# A fitted model's guesses (not calculations)

When F on S's site in AgBiP2S6 [P-1] (in the growth that favours it most) is calculated with ML-r²SCAN+rVV10 with HSE06 band edges (remark: further charges may be stable), the defect formation enthalpy with the Fermi energy at midgap is 0.54 eV.
We ran ML-DFT-r2SCAN on a (0001) slab of rubidium vanadium oxide RbV3O8 [P-3, no. 147] and found that its ionization potential (IP) is 6.24 eV.
We ran ML-r²SCAN+rVV10 with HSE06 band edges on Li replacing Ca in Ca6Sb2AsP [P2_1/c, no. 14] (remark: further charges may be stable) and found that its (0/-1) level relative to the valence band maximum is 0.27 eV.
We ran ML-r²SCAN+rVV10 with HSE06 band edges on Fm-3m silver(110) on top of Fd-3m magnesium indium sulfide (100) (remark: this method failed a lab check) and found that its Schottky barrier Φ_n is 0.37 eV.
When the scandium titanium telluride ScTi4Te8 [R-3m, no. 166] is calculated with ML-r²SCAN+rVV10, the bulk elastic modulus is 44.1 GPa.
We ran ML-r²SCAN+U on V3OF11 [P2_1, no. 4] (evaluated at temperature T = 300 K) and found that its phonon thermal conductivity of the isotopically pure crystal is 1.54 W m⁻¹ K⁻¹.
When a (031)-oriented Ti2B5PdPt2Au surface [Amm2, no. 38] is calculated with ML-DFT-r2SCAN, the F adsorption energy (r2SCAN) is -1.65 eV.
We ran ML-DFT-r2SCAN on a stack with a mixed oxide of tin (75%) and indium (25%) between amorphous SiO2 and amorphous HfO2 (remark: a learned potential made the glass; this method failed a lab check; the HfO2 is largely crystalline) and found that its V_th shift is -0.043 V.
We ran ML-r²SCAN+rVV10 with HSE06 band edges on single-layer MoSi2N4 contacted by tantalum(111) (remark: this method failed a lab check) and found that its Schottky barrier Φ_n is -0.07 eV.
We ran ML-DFT-r2SCAN on a (010)-oriented Mg6SiPN7 surface [Cmce, no. 64] (from the bulk band edges) and found that its ionization potential (IP) is 3.67 eV.
When TiIr/AlGaSb2(110) is calculated with ML-DFT-r2SCAN, the interfacial energy γ is 0.60 J m-2.
We ran ML-DFT-r2SCAN on a-SiTiTaOxNy (Si:Ti:Ta = 56:39:5, O:N = 67:33) (remark: a learned potential made the glass) and found that its energy of formation per atom is -2.26 eV per atom.
When an amorphous Si0.7Mg0.3O1.7 gate dielectric on single-layer molybdenum disulfide is calculated with ML-r²SCAN with hybrid band edges (remark: a learned potential made the glass; this method failed a lab check), the CBO (Si0.7Mg0.3O1.7 relative to MoS2) is 2.90 eV.
We ran ML-RPBE on a (011) slab of strontium titanium oxide Sr4Ti4O11 [Amm2, no. 38] and found that its RPBE-calculated nitrogen adsorption energy ΔE_N* is -0.49 eV.
We ran ML-HSE06 + spin-orbit coupling on a Hg0.375Cd0.125Mg0.5Te/zinc telluride heterostructure, strained to CdTe (110) (remark: this method failed a lab check) and found that its conduction band offset E_c(ZnTe) − E_c(Hg0.375Cd0.125Mg0.5Te) is 0.27 eV.
We ran ML-r²SCAN+rVV10 with HSE06 band edges on P6/mmm titanium diboride (0001) on top of F-43m boron phosphide (111)A, lattice match 3 (remark: this method failed a lab check) and found that its Schottky barrier Φ_n is 0.95 eV.
We ran ML-DFT-r2SCAN on Ba7SrIn4Ga12Si16 [P21/m] and found that its shear modulus is 39.1 GPa.
We ran ML-DFT-r2SCAN on CrPd7Cu4 [C2/m] (remark: without LO-TO splitting) and found that its highest-frequency Γ mode without LO–TO splitting is 251 cm-1.
We ran ML-DFT-r2SCAN on Rh/Zr site exchange in Zr-V-Rh compound Zr6VRh5 [Immm, no. 71] (charge: 0) and found that its energy required to interchange two atoms on nearby lattice sites is 1.57 eV.
When a (211) slab of W-Au compound W2Au [P4_2/mnm, no. 136] is calculated with ML-DFT-r2SCAN, the electron work function is 4.67 eV.
We ran ML-r²SCAN+D3 on a-Sb31Se10Te59 (remark: a learned potential made the glass) and found that its energy of formation per atom is -0.01 eV per atom.
When Au/Pt site exchange in strontium platinum gold phosphide Sr2PtAuP2 [Imm2, no. 44] (charge: 0) is calculated with ML-DFT-r2SCAN, the energy required to interchange two atoms on nearby lattice sites is 0.14 eV.
When a Ba0.5Sr0.5Ti0.5Ge0.5O3/strontium hafnate heterostructure, strained to LaScO3 (001) is calculated with an ML model of a dielectric-dependent hybrid + spin-orbit coupling (remark: this method failed a lab check), the valence band offset E_v(Ba0.5Sr0.5Ti0.5Ge0.5O3) − E_v(SrHfO3) is 0.71 eV.
When C2 BaTi2O5(001) on Fm-3m KCl(100), fit 2 is calculated with ML-r²SCAN+rVV10 (remark: this method failed a lab check), the work of separation (WoS) is 0.41 J m-2.